Estimated by a model fitted to DFT

When Nb on Hf's site next to interstitial Be in monoclinic HfO2 [P21/c] is calculated with estimated HSE06, the binding energy of the complex formed via Nb_Hf(-1) + Be_i(0) → Nb_Hf–Be_i(-1) is 0.35 eV.